Surrogate-model predictions

Task: estimate the surrogate r2SCAN+rVV10 result for orthorhombic YGe3 (001) on top of trigonal samarium oxysulfide (0001) (remark: this method failed a lab check: work of separation).
Answer: work of separation 1.2 J/m²